Properties predicted by machine learning for known or invented materials

[ML-r2SCAN+rVV10] B₆H₃ON (space group Pnma): hole density-of-states effective mass = 4.9 m_e
[ML-r2SCAN+rVV10] C32H36Al2Cl2CrAs2Te2 (space group P-1): hole density-of-states effective mass = 14.5 m_e
[ML-r²SCAN] Os₂InBa₃O₈ (space group P3̄m1): hole density-of-states effective mass = 10.8 m_e
[ML-r²SCAN] Cr₅FrSe₈ (space group C2/m): hole density-of-states effective mass = 1.62 m_e
[ML-r2SCAN+U] Mn₄La₃RaO₁₀ (space group P3m1): hole density-of-states effective mass = 5.5 m_e
[ML-r2SCAN+rVV10] O₁₂H₁₂Br₃N₂Sb (space group P1̄): hole density-of-states effective mass = 12.5 m_e
[ML-r2SCAN+U] Sc₂NaAsO₆ (space group R3): hole density-of-states effective mass = 15.6 m_e
[ML-r²SCAN] Ag₂CeBaF₈ (space group Pmmm): hole density-of-states effective mass = 14.5 m_e